Machine-learning estimates for materials that may not exist (not simulated directly).

ML-r2SCAN meta-GGA run on (10-14)-oriented Y₂CSe surface [R-3m, no. 166] finished: adsorption energy of H by r2SCAN = -0.79 eV
ML-RPBE run on (010)-oriented NbRu₆Al₅ surface [Cmmm, no. 65] finished: adsorption energy of H by RPBE = -0.53 eV